ML-r²SCAN gives a-Ge<sub>24</sub>Sb<sub>9</sub>Te<sub>42</sub>Se<sub>25</sub> (remark: a learned potential made the glass) an ε(0) of 21.2. ML-r²SCAN predicts that amorphous Zn55Bi45 oxide (remark: a learned potential made the glass) has an ε(0) of 19.7. ML-HSE06 predicts that Fe<sub>6</sub>Mg<sub>5</sub>O<sub>20</sub>Zn<sub>6</sub> (P2<sub>1</sub>3) has an estimated E<sub>g</sub> of 3.29 eV. ML-HSE06 predicts that the (100) surface of LuVO3 (Pnma) (from the bulk band edges) has an E<sub>vac</sub> − E<sub>VBM</sub> of 5.03 eV. ML-r²SCAN predicts that Cr<sub>2</sub>LiSe<sub>4</sub> (P2/m) has a formation energy per atom of -0.91 eV/atom. ML-HSE06 gives Mg<sub>4</sub>N<sub>4</sub>Se (Pnma) an estimated E<sub>g</sub> of 2.29 eV. an ML model of the study of a defect (r²SCAN, against HSE06's band edges) predicts that Er on Cu's site in Cu2GeTeS2 (Imm2) (remark: further charges may be stable) has a defect formation enthalpy at mid-gap E<sub>F</sub> under the growth conditions most favourable to the defect of 2.49 eV. ML-r²SCAN with hybrid band edges gives a Zr<sub>0.8</sub>Y<sub>0.2</sub>O<sub>1.9</sub>/monolayer WSe<sub>2</sub> stack (remark: a learned potential made the glass; this method failed a lab check) a band offset CBM(Zr<sub>0.8</sub>Y<sub>0.2</sub>O<sub>1.9</sub>) − CBM(WSe<sub>2</sub>) of 1.45 eV. ML-r²SCAN with HSE06 band edges gives a vanadium-site vacancy in N<sub>3</sub>VZn<sub>2</sub> (Cmc2<sub>1</sub>) (remark: further charges may be stable) a trap level E<sub>t</sub> − E<sub>v</sub> (0/+) of 1.93 eV. ML-r²SCAN gives RhRuTi (P6<sub>3</sub>/mmc) an estimated E<sub>g</sub> of 0.00 eV. ML-r²SCAN+U predicts that CoK<sub>2</sub>NpO<sub>6</sub> (I4/mmm) has an effective mass of electrons of 6.3 m₀. ML-r²SCAN+U gives Mn2Co5Ni5O16 (P42/m) a G-modulus of 84 GPa. ML-r²SCAN with HSE06 band edges gives a Bi atom occupying a Ba lattice site in BaGeO<sub>3</sub> (I4/m) (remark: further charges may be stable) a trap level E<sub>t</sub> − E<sub>v</sub> (0/+) of 3.92 eV. ML-r²SCAN predicts that SrGaO(BO3) (Pccn) has an effective mass of electrons of 0.50 m₀. ML-r²SCAN+rVV10 gives NdS<sub>5</sub>SiY (C2/m) a formation energy per atom of -1.81 eV/atom. ML-r²SCAN predicts that Ag<sub>4</sub>MgO<sub>8</sub>Pd<sub>3</sub> (C2/m) has a plasma energy ħω_p of 1.88 eV. ML-r²SCAN+rVV10 predicts that a (100)-oriented surface of GeO<sub>4</sub>Sn (I4<sub>1</sub>md) has an E<sub>vac</sub> − E<sub>VBM</sub> of 7.99 eV. ML-r²SCAN gives CdPd2(PO4)2 (Fddd) an effective mass of electrons of 1.46 m₀. ML-r²SCAN+rVV10 predicts that BaO-ended BaTiO<sub>3</sub>(001) with a V(110) overlayer (remark: this method failed a lab check) has an interfacial cleavage energy of 1.26 J m⁻². ML-r²SCAN gives a (001)-oriented surface of Ga<sub>4</sub>O<sub>8</sub>Ti (C2/m) a surface formation energy of 1.07 J m⁻². ML-PBEsol+SOC predicts that AlSc<sub>4</sub>Se<sub>3</sub> (Cmmm) has an intrinsic resistivity at 300 K of 29.6 uOhm cm. ML-r²SCAN+U gives Co<sub>4</sub>Mn<sub>9</sub>O<sub>26</sub> (P3c1) an effective mass of electrons of 6.9 m₀. ML-r²SCAN+U+rVV10 predicts that Br<sub>4</sub>CrNa<sub>2</sub> (C2/m) has an effective mass of electrons of 4.4 m₀. ML-r²SCAN predicts that a (110)-oriented surface of IrNaO<sub>6</sub>Sr<sub>2</sub> (Fm-3m) has a workfunction of 4.94 eV. ML-r²SCAN+rVV10 with HSE06 band edges gives the Fm-3m MgO(100)/Pmn2<sub>1</sub> Cu<sub>2</sub>CdSiS<sub>4</sub>(010) heterointerface a band offset VBM(MgO) − VBM(Cu<sub>2</sub>CdSiS<sub>4</sub>) of -0.49 eV. ML-r²SCAN gives a dilute Ru solute in Ag (Fm-3m) an E<sub>sol</sub> relative to the pure solute element of 2.03 eV. ML-r²SCAN+rVV10 predicts that a neutral S-site vacancy in MgS<sub>3</sub>Zr (R-3) (S-rich) has an E<sub>f</sub> of 4.20 eV. ML-r²SCAN gives CoFe<sub>3</sub>Mn<sub>3</sub>Ni<sub>6</sub>Si<sub>4</sub> (P4/mmm) a formation energy per atom of -0.36 eV/atom. ML-r²SCAN with HSE06 band edges predicts that a Sb atom occupying a Pb lattice site in ClFO<sub>7</sub>Pb<sub>2</sub>Se<sub>2</sub>Ti (P2<sub>1</sub>) (remark: further charges may be stable) has a trap level E<sub>t</sub> − E<sub>v</sub> (−/0) of 3.24 eV. ML-r²SCAN+rVV10 gives F<sub>2</sub>H<sub>5</sub>N<sub>2</sub>Tl (Pc) a compression modulus of 37.2 GPa. ML-r²SCAN predicts that In<sub>2</sub>Ni<sub>6</sub>Tm<sub>3</sub> (Im-3m) has a G-modulus of 52 GPa. ML-r²SCAN+rVV10 predicts that Fm-3m SrO(100) on Pm-3m MgPd(110) (remark: this method failed a lab check) has a work of separation (WoS) of 0.92 J m⁻².